Machine-learning estimates for materials that may not exist (not calculations):

At the ML-r²SCAN level, Ti3V3GaNi [R-3] shows a formation energy of -0.20 eV per atom. According to ML-DD-RSH-CAM, Ni_{Zn} in AlZnPSe [R3m] (remark: further charges may be stable) has a transition level above valence band (0/-1) of 2.09 eV.